Crystal; Method; Remark; Result
junction between In0.75Ga0.25As0.9375Sb0.0625 and In0.3125Al0.375Ga0.3125Sb on AlAs0.25Sb0.75(001); ML-HSE06 with spin–orbit coupling; this method failed a lab check; conduction band step from In0.75Ga0.25As0.9375Sb0.0625 to In0.3125Al0.375Ga0.3125Sb 1.16 eV
In0.375Ga0.625As0.125Sb0.875/Zn0.5Cd0.5S0.1875Se0.375Te0.4375 on InP(001); ML-HSE06 with spin–orbit coupling; this method failed a lab check; conduction band step from In0.375Ga0.625As0.125Sb0.875 to Zn0.5Cd0.5S0.1875Se0.375Te0.4375 -0.10 eV
junction between GaAsSb (Sb fraction 0.5625) and In0.8125Al0.1875As0.25P0.75 on InP(110); ML-HSE06 with spin–orbit coupling; this method failed a lab check; conduction band step from GaAs0.4375Sb0.5625 to In0.8125Al0.1875As0.25P0.75 -0.11 eV
InAs/Al0.0625Ga0.9375Sb on InAs(110); ML-HSE06 with spin–orbit coupling; this method failed a lab check; conduction band step from InAs to Al0.0625Ga0.9375Sb 0.98 eV
GaAs0.25Sb0.75/In0.3125Al0.125Ga0.5625As0.5Sb0.5 on GaP(001); ML-HSE06 with spin–orbit coupling; this method failed a lab check; conduction band step from GaAs0.25Sb0.75 to In0.3125Al0.125Ga0.5625As0.5Sb0.5 -0.11 eV
junction between ZnSe and AlSb on GaAs(001); ML-HSE06 with spin–orbit coupling; this method failed a lab check; conduction band step from ZnSe to AlSb -0.02 eV
junction between GaAsSb (Sb fraction 0.9375) and GaSb on InAs(001); ML-HSE06 with spin–orbit coupling; this method failed a lab check; conduction band step from GaAs0.0625Sb0.9375 to GaSb 0.10 eV
junction between In0.1875Al0.125Ga0.6875As and AlGaAs (Al fraction 0.6875) on GaAs0.9375P0.0625(001); ML-HSE06 with spin–orbit coupling; this method failed a lab check; conduction band step from In0.1875Al0.125Ga0.6875As to Al0.6875Ga0.3125As 0.30 eV